# Values estimated by a neural network for possibly hypothetical materials (not simulated directly)

Calculations on double perovskite Sr₂YbNbO₆ (temp. 300 K) with ML-DFT (r2SCAN) yield a κ_L (isotopically pure) of 3.1 W/(m·K).
Calculations on cubic Ca₄ZrAs₄ in P4̄3n (temperature: 300) with ML-r²SCAN+rVV10 yield a κ_L (avg., isotopically pure, 300 K, r2SCAN-BTE) of 2.2 W/(m·K).
With ML-DFT (r2SCAN), we obtain for triclinic CThO₄ in P1 (temp. 300 K) a κ_L (isotopically pure) of 2.5 W/(m·K).
With ML-DFT (r2SCAN), we obtain for SrAl2O4 in Fd-3m (temperature: 300) a κ_L (avg., isotopically pure, 300 K, r2SCAN-BTE) of 4 W/(m·K).
Calculations on Na2ScGaGeO6 in P-1 (temperature: 300) with ML-DFT (r2SCAN) yield a κ_L (avg., isotopically pure, 300 K, r2SCAN-BTE) of 4 W/(m·K).
Calculations on Cs5Nb2S4F9 in Immm (at 300 K) with ML-r²SCAN+rVV10 yield a κ_L (isotopically pure) of 0.9 W/(m·K).
With ML-DFT (r2SCAN), we obtain for monoclinic Ca₂H₁₂C₁₁Cl₂F₈ in P2₁ (temp. 300 K) a κ_L (isotopically pure) of 0.9 W/(m·K).
With ML-r²SCAN+U, we obtain for monoclinic Ca₃FeCo₃S₂O₁₆ in C2/m (temp. 300 K) a κ_L (isotopically pure) of 5 W/(m·K).
With ML-r²SCAN+rVV10, we obtain for orthorhombic Mg₆Al₂Te₆S₃ in Imm2 (temp. 300 K) a κ_L (isotopically pure) of 6 W/(m·K).
Calculations on tetragonal ordered Mg₀.₆₂₅Zn₀.₃₇₅O in P4/mmm (temp. 300 K) with ML-r²SCAN+U yield a κ_L (isotopically pure) of 15 W/(m·K).
With ML-DFT (r2SCAN), we obtain for orthorhombic CsSiF₅ in Imm2 (temp. 300 K) a κ_L (isotopically pure) of 1.1 W/(m·K).
With ML-r²SCAN+rVV10, we obtain for orthorhombic Fr₂Mg₃S₄ in Ibam (temperature: 300) a κ_L (avg., isotopically pure, 300 K, r2SCAN-BTE) of 1.5 W/(m·K).
Calculations on Ba2Ca2As2O in I4/mmm (at 300 K) with ML-r²SCAN+rVV10 yield a κ_L (isotopically pure) of 4 W/(m·K).
Calculations on orthorhombic WMo₂Sb₄AsTe₂ in Ama2 with ML-DFT (r2SCAN) yield a κ_L (avg., isotopically pure, 300 K, r2SCAN-BTE) of 10 W/(m·K).
With ML-DFT (r2SCAN), we obtain for Ba2CdGe2O7 in P-421m (at 300 K) a κ_L (isotopically pure) of 1.6 W/(m·K).
With ML-r²SCAN+rVV10, we obtain for Be3Cd3Si7Se5O3 in P21/c (at 300 K) a κ_L (isotopically pure) of 5 W/(m·K).
With ML-DFT (r2SCAN), we obtain for monoclinic AgCrZrS₄ in P2 a κ_L (avg., isotopically pure, 300 K, r2SCAN-BTE) of 1.3 W/(m·K).
Calculations on trigonal La₆MnGe₂S₁₄ in P3 (temperature: 300) with ML-DFT (r2SCAN) yield a κ_L (avg., isotopically pure, 300 K, r2SCAN-BTE) of 1.9 W/(m·K).
With ML-DFT (r2SCAN), we obtain for rhombohedral CsNdNb₂O₇ in R3 a κ_L (avg., isotopically pure, 300 K, r2SCAN-BTE) of 2.4 W/(m·K).
With ML-DFT (r2SCAN), we obtain for monoclinic CaHfMg₄In₄N₈ in C2/c a κ_L (avg., isotopically pure, 300 K, r2SCAN-BTE) of 6 W/(m·K).
With ML-DFT (r2SCAN), we obtain for SrYSbO6 in P-31c (at 300 K) a κ_L (isotopically pure) of 4 W/(m·K).
Calculations on NiTeO4 in P2/c with ML-DFT (r2SCAN) yield a κ_L (avg., isotopically pure, 300 K, r2SCAN-BTE) of 15 W/(m·K).
Calculations on CuInP2S6 in Cc with ML-r²SCAN+rVV10 yield a κ_L (avg., isotopically pure, 300 K, r2SCAN-BTE) of 2.6 W/(m·K).
With ML-DFT (r2SCAN), we obtain for trigonal Ca₂MgZn₆P₆ in P3̄m1 a κ_L (avg., isotopically pure, 300 K, r2SCAN-BTE) of 4 W/(m·K).